Estimated by a model fitted to DFT

Formula; Theory; Remark; Result
Pm-3m TiRu(111) on P212121 BaGeO3(001); surrogate r²SCAN+rVV10; this method failed a lab check: work of separation; ideal work of separation (W_sep) 1.3 J m⁻²
cubic TiW(110) [bcc (110)]/cubic TiIr3(110) interface; surrogate r²SCAN+rVV10; -; ideal work of separation (W_sep) 5.8 J m⁻²
cubic Co3O4(100)/rhombohedral NaInSe2(10-14) interface; surrogate r²SCAN+rVV10; -; ideal work of separation (W_sep) 1.3 J m⁻²
P4132 Ta3Al2C(100) on Fm-3m NdTe(100); surrogate r²SCAN+rVV10; -; ideal work of separation (W_sep) 2 J m⁻²
Pm-3m Ba3SnO(110) on P63/mmc Ti2AlN(0001); surrogate r²SCAN+rVV10; -; ideal work of separation (W_sep) 1.6 J m⁻²
Ag(111) on Re-ended ReB2(0001) (rhenium diboride structure); surrogate r²SCAN+rVV10; this method has passed no lab check, and failed one on pairs that react; separation work 3 J m⁻²
tetragonal Nb4O5(201)/cubic Ni(111) interface; surrogate r²SCAN+rVV10; -; ideal work of separation (W_sep) 2.6 J m⁻²
orthorhombic CuSbS2(001)/cubic BaZrO3(100) interface; surrogate r²SCAN+rVV10; -; ideal work of separation (W_sep) 0.7 J m⁻²
tetragonal Mn2Au(110)/hexagonal BeO(11-20) interface; surrogate r²SCAN+rVV10; this method failed a lab check: work of separation; ideal work of separation (W_sep) 0.8 J m⁻²
cubic Pt(111)/hexagonal K3Sb(0001) interface; surrogate r²SCAN+rVV10; this method failed a lab check: work of separation; ideal work of separation (W_sep) 1.3 J m⁻²
C2/m TiO(20-1) on P6/mmm LaGa2(10-11); surrogate r²SCAN+rVV10; -; ideal work of separation (W_sep) 1.5 J m⁻²
cubic TaIr3(100)/orthorhombic Sr3P4(100) interface; surrogate r²SCAN+rVV10; this method failed a lab check: work of separation; ideal work of separation (W_sep) 3.7 J m⁻²